# Estimates from a network trained on simulations for possibly hypothetical materials (not simulated directly)

(112̄) Y₃ZnGa₃ surface (C2/m) by ML-r2SCAN meta-GGA => specific surface energy 1.23 J/m²
(111) Cs₂SiH₆ surface (Fm3̄m) by ML-r2SCAN meta-GGA => specific surface energy 0.10 J/m²
Ca10P2S7 (P21/c), (10-1) surface by ML-r2SCAN meta-GGA => specific surface energy 0.57 J/m²
(102) PaPuSe₄ surface (P4/mmm) by ML-r²SCAN+rVV10 => specific surface energy 0.62 J/m²
(0001) Na₁₆Te₄SeS₃O₁₆ surface (R32) by ML-r2SCAN meta-GGA => specific surface energy 0.43 J/m²
(140) Co₁₄Si₃Ru₇ surface (Pbcm) by ML-r2SCAN meta-GGA => specific surface energy 2.34 J/m²
Pt3In7 (Im-3m), (100) surface by ML-r2SCAN meta-GGA => specific surface energy 1.02 J/m²
(114) Sc₃Al₂Zn₂₂Fe₇Rh₁₆ surface (I4/mmm) by ML-r2SCAN meta-GGA => specific surface energy 1.69 J/m²
(100) Na₃SbTe₃ surface (P2₁3) by ML-r²SCAN+rVV10 => specific surface energy 0.30 J/m²
RbWO3 (Fd-3m), (111) surface by ML-r2SCAN meta-GGA => specific surface energy 0.81 J/m²
(102) HfFe₅Si₃ surface (P4/mmm) by ML-r2SCAN meta-GGA => specific surface energy 2.12 J/m²
(001) Ru₆ZnGa₄Al surface (P4mm) by ML-r2SCAN meta-GGA => specific surface energy 2.06 J/m²
(101) Ag₁₉Te₂ surface (P4̄m2) by ML-r²SCAN+rVV10 => specific surface energy 0.99 J/m²
(011̄1) SrLaAgS₃ surface (P3₁21) by ML-r2SCAN meta-GGA => specific surface energy 0.58 J/m²
(103) TiN surface (I4mm) by ML-GGA-PBEsol => specific surface energy 2.18 J/m²
Cs3Pb5ThF17 (P1), (-313) surface by ML-r2SCAN meta-GGA => specific surface energy 0.27 J/m²
(011̄8) ZnBe₄PoTe₄ surface (R3m) by ML-r²SCAN+rVV10 => specific surface energy 0.51 J/m²
(021) Au₂SbAsTe₂ surface (Cc) by ML-r2SCAN meta-GGA => specific surface energy 0.30 J/m²
(001) RbIn₂ surface (Imma) by ML-r2SCAN meta-GGA => specific surface energy 0.29 J/m²
(131) ThSn surface (Cmcm) by ML-r²SCAN+rVV10 => specific surface energy 1.17 J/m²
(010) Sb₄(AsO₄)(PO₄)₃ surface (Cm) by ML-r2SCAN meta-GGA => specific surface energy 0.61 J/m²
(001) Rb₃Ba₃Sr₃SmP₂S₁₄ surface (P2₁) by ML-r²SCAN+rVV10 => specific surface energy 0.45 J/m²
(0001) PdPt₃Sc₄O₁₄ surface (R3̄m) by ML-r²SCAN+U+rVV10 => specific surface energy 1.76 J/m²
(023) La₄AgGeO surface (Cmcm) by ML-r2SCAN meta-GGA => specific surface energy 0.83 J/m²
(110) AgAlSnS₄ surface (P4₃22) by ML-r2SCAN meta-GGA => specific surface energy 0.46 J/m²
Pt2RhP (P4/mmm), (111) surface by ML-r2SCAN meta-GGA => specific surface energy 1.23 J/m²
VPd7 (Cmc21), (131) surface by ML-r2SCAN meta-GGA => specific surface energy 1.62 J/m²
K2WO3(SO3) (R3m), (11-20) surface by ML-r2SCAN meta-GGA => specific surface energy 0.33 J/m²
TaZn3 (Pm-3m), (311) surface by ML-r2SCAN meta-GGA => specific surface energy 2.24 J/m²
(101̄) Pa₁₉Ge₅ surface (P2/m) by ML-r2SCAN meta-GGA => specific surface energy 1.52 J/m²
(051) Re₈OsPt surface (Amm2) by ML-r2SCAN meta-GGA => specific surface energy 3.27 J/m²
CuAsAl (F-43m), (100) surface by ML-r2SCAN meta-GGA => specific surface energy 0.55 J/m²